A fitted model's guesses for materials that may not exist.

ML-r2SCAN+rVV10 run on 1L-GeS on a TaN(100) electrode finished: W_ad (unrelaxed) = 2.70 J/m2
ML-r2SCAN+rVV10 run on 2L-Sn2Cl5 (SG 15) (remark: this method failed a lab check) finished: separation energy per unit area = 0.216 J/m2
an ML model of the study of a defect (r2SCAN+rVV10, against HSE06's band edges) run on AlSb (P63mc), interstitial H (remark: further charges may be stable) finished: defect formation energy for a midgap Fermi level, minimized over the allowed atomic chemical potentials = 1.50 eV
ML-r2SCAN+rVV10 run on P2/c MgWO4(010) on P4/nmm NdSF(001) (remark: this method failed a lab check) finished: work of separation per unit area = 0.77 J/m2
ML-r2SCAN+rVV10 run on SmPO3BrF (P3) (remark: 4f levels left out) finished: estimated band gap E_g = 4.77 eV
an ML model of a dielectric-dependent hybrid+SOC run on β-Al0.25In0.5Ga1.25O3/β-Al1.25Ga0.75O3 on β-Al0.5Ga1.5O3(010) (remark: this method failed a lab check) finished: valence band offset of β-Al0.25In0.5Ga1.25O3 with respect to β-Al1.25Ga0.75O3 = 0.26 eV
ML-r2SCAN+rVV10 run on CaCl2(100) [Pnnm] covered by GeSb2Te4(0001) [R-3m] (remark: this method failed a lab check) finished: work of separation per unit area = 0.13 J/m2
ML-DFT (r2SCAN) run on Ta2Ni contact to Si(001), with Ge segregated at the interface finished: γ_int = 0.37 J/m2